B2As3O9 (space group P-62m) / ML-r2SCAN, quasi-harmonic to first order / r2SCAN-calculated average linear thermal expansivity at T = 300 K: 8.8 10⁻⁶/K
SrLaNiO2(BO3) (space group P4bm) / ML-r2SCAN, quasi-harmonic to first order / r2SCAN-calculated average linear thermal expansivity at T = 300 K: 11.7 10⁻⁶/K
V2InCo4TeS4 (space group P-3m1) / ML-r2SCAN, quasi-harmonic to first order / r2SCAN-calculated average linear thermal expansivity at T = 300 K: 13.6 10⁻⁶/K
CsVTeO6 (space group Ima2) / ML-r2SCAN, quasi-harmonic to first order / r2SCAN-calculated average linear thermal expansivity at T = 300 K: 9.0 10⁻⁶/K
Fe3Sn3Pt6Rh4 (space group Pm-3m) / ML-r2SCAN, quasi-harmonic to first order / r2SCAN-calculated average linear thermal expansivity at T = 300 K: 10.9 10⁻⁶/K
MgH4C4O6 (space group I222) / ML-DFT-r2SCAN / α_V/3 at 300 K: 12.7 10⁻⁶/K
K4ZnMnV4O14 (space group P-4) / ML-r2SCAN, quasi-harmonic to first order / r2SCAN-calculated average linear thermal expansivity at T = 300 K: 15.1 10⁻⁶/K
Cs4WS5 (space group P21) / ML-r2SCAN+rVV10, quasi-harmonic to first order / r2SCAN-calculated average linear thermal expansivity at T = 300 K: 27.6 10⁻⁶/K
Zr4Ga3Ge (space group Imm2) / ML-r2SCAN, quasi-harmonic to first order / r2SCAN-calculated average linear thermal expansivity at T = 300 K: 8.8 10⁻⁶/K
La7Ni6GeSb2 (space group Pmm2) / ML-r2SCAN, quasi-harmonic to first order / r2SCAN-calculated average linear thermal expansivity at T = 300 K: 11.9 10⁻⁶/K
BaZn (space group Pm-3m) / ML-DFT-r2SCAN / α_V/3 at 300 K: 22.2 10⁻⁶/K
MgCoF5 (space group P21/c) / ML-DFT-r2SCAN / α_V/3 at 300 K: 18.9 10⁻⁶/K
AgAlS2 (space group I-42d) / ML-r2SCAN, quasi-harmonic to first order / r2SCAN-calculated average linear thermal expansivity at T = 300 K: 6.3 10⁻⁶/K
Sr3RuN3 (space group P63/m) / ML-DFT-r2SCAN / α_V/3 at 300 K: 12.2 10⁻⁶/K
Ga8Fe2Co3Cu3 (space group Amm2) / ML-DFT-r2SCAN / α_V/3 at 300 K: 14.6 10⁻⁶/K
Ba4Ga6O13 (space group I-43m) / ML-DFT-r2SCAN / α_V/3 at 300 K: 3.3 10⁻⁶/K